{"compound": "Ba2NiAsN", "space_group": "P4/mmm", "method": "ML-hybrid DFT (HSE06)", "estimated bandgap [eV]": 0.0}
{"compound": "BaCaAgSb2", "space_group": "No. 36", "method": "ML-hybrid DFT (HSE06)", "estimated bandgap [eV]": 0.0}
{"compound": "CsLiTlGaF6", "space_group": "P-1", "method": "ML-DD-r²SCANH with spin-orbit coupling", "estimated bandgap [eV]": 8.2}
{"compound": "CsPb(BF4)3", "space_group": "No. 129", "method": "ML-hybrid DFT (HSE06)", "estimated bandgap [eV]": 8.1}
{"compound": "Nb3VCu2F24", "space_group": "No. 1", "method": "ML-hybrid DFT (HSE06)", "estimated bandgap [eV]": 4.3}
{"compound": "C3H4O2N2", "space_group": "C2/c", "method": "ML-DD-r²SCANH with spin-orbit coupling", "estimated bandgap [eV]": 7.3}
{"compound": "Cs3NaZn2Sn2", "space_group": "No. 6", "method": "ML-hybrid DFT (HSE06)", "estimated bandgap [eV]": 0.7}
{"compound": "Hg3Ga2S6", "space_group": "No. 4", "method": "ML-hybrid DFT (HSE06)", "estimated bandgap [eV]": 1.9}